Calculated results with some random noise added

We ran approximate HSE06 on a defect pair of magnesium replacing hafnium and tungsten replacing hafnium in monoclinic HfO$_{2}$ and found that its E$_{b}$ (neutral defects, positive if bound) is 4.95 eV.